{"compound": "orthorhombic La4O4Se3(100)/cubic ScPdSb(110) junction, coincidence cell 2", "method": "ML-r2SCAN+rVV10", "interface dipole [eV]": -0.78}
{"compound": "monoclinic Hf19Ti4Si35Rh21", "space_group": "P2/m, No. 10", "method": "ML-DFT (r2SCAN)", "colour CIELAB (L*)": 75.9}
{"compound": "monoclinic SrHfGe2O7", "space_group": "C2, No. 5", "method": "ML-DFT (r2SCAN)", "cohesive energy [eV/atom]": 5.96}
{"compound": "trigonal IrRhZn", "space_group": "P-3m1, No. 164", "method": "ML-DFT (r2SCAN)", "reflectance (550 nm) [%]": 64.4}
{"compound": "orthorhombic Li2SnWO6", "space_group": "Pnn2, No. 34", "system": "T/K = 300", "method": "ML-DFT (r2SCAN)", "frequency below which heat is carried (90%) [cm-1]": 159}
{"compound": "BaNiGa2Ge", "space_group": "R32", "method": "ML-DFT (r2SCAN)", "interband ε2 (1.5 eV)": 23.8}
{"compound": "Tl2HgBr4", "space_group": "C2/m", "method": "ML-r2SCAN+rVV10 shifted to the HSE06 gap", "refractive index at 589 nm": 2.37}
{"compound": "trigonal BiCuTiO4", "space_group": "P3, No. 143", "method": "ML-r2SCAN + SOC", "r2SCAN gap with the coupling [eV]": 1.08}